a Ba1 O5 P1 Sc1(110) slab in C2/c (from the bulk band edges) was studied in ML-DFT-r2SCAN, where its ionization energy equals 6.3 eV.